Estimates for ideal, clean interfaces

1. cubic NbIr3(100)/tetragonal TiAl3(101) junction: ML-predicted r2SCAN+rVV10 work per unit area to separate the interface into two free surfaces 5.1 J/m2
2. cubic NbRh3(111)/monoclinic ZnSiO3(100) junction: ML-predicted r2SCAN+rVV10 (remark: this method failed a lab check: work of separation) work per unit area to separate the interface into two free surfaces 1.9 J/m2
3. hexagonal Hf5Ge3(10-10)/cubic Rb2Se(110) junction: ML-predicted r2SCAN+rVV10 (remark: this method failed a lab check: work of separation) work per unit area to separate the interface into two free surfaces 1 J/m2
4. Pm-3m Ti3AlN(110) on P4132 Mo3Al2C(110): ML-predicted r2SCAN+rVV10 work per unit area to separate the interface into two free surfaces 4.7 J/m2
5. rhombohedral B6O(0001)/cubic Na2S(111) junction: ML-predicted r2SCAN+rVV10 work per unit area to separate the interface into two free surfaces 0.4 J/m2
6. cubic HfRu(110)/orthorhombic PtGe2(101) junction: ML-predicted r2SCAN+rVV10 work per unit area to separate the interface into two free surfaces 3.4 J/m2
7. cubic HfN(100)/hexagonal Mg(0001) junction: ML-predicted r2SCAN+rVV10 work per unit area to separate the interface into two free surfaces 1.4 J/m2
8. cubic BaNbO3(111)/cubic ZrIr3(111) junction: ML-predicted r2SCAN+rVV10 work per unit area to separate the interface into two free surfaces 4.6 J/m2
9. cubic Ra(100)/cubic MgTe2(100) junction: ML-predicted r2SCAN+rVV10 (remark: this method failed a lab check: work of separation) work per unit area to separate the interface into two free surfaces 2.7 J/m2
10. orthorhombic YGe(111)/cubic Li3Sb(100) junction: ML-predicted r2SCAN+rVV10 (remark: this method failed a lab check: work of separation) work per unit area to separate the interface into two free surfaces 1.2 J/m2
11. cubic ThSe(100)/monoclinic CoGe(001) junction: ML-predicted r2SCAN+rVV10 work per unit area to separate the interface into two free surfaces 2.8 J/m2
12. P4/mmm CuAu(001) on Pnma La2TiO5(100): ML-predicted r2SCAN+rVV10 (remark: this method failed a lab check: work of separation) work per unit area to separate the interface into two free surfaces 1.4 J/m2
13. MgF2(100)–Au(001) interface: ML-predicted r2SCAN+rVV10 (remark: this method failed a lab check: a work of adhesion's change between two substrates) reversible work per unit area to separate the interface into two free surfaces 0.4 J/m2
14. P-3m1 SrMg2Bi2(10-11) on P-3m1 CaCd2Sb2(10-11): ML-predicted r2SCAN+rVV10 work per unit area to separate the interface into two free surfaces 1 J/m2
15. cubic ScRh3(110)/cubic Cu(100) junction: ML-predicted r2SCAN+rVV10 work per unit area to separate the interface into two free surfaces 3.5 J/m2
16. MgTiO3(0001)–Pd(001) interface: ML-predicted r2SCAN+rVV10 (remark: this method failed a lab check: a work of adhesion's change between two substrates) reversible work per unit area to separate the interface into two free surfaces 1 J/m2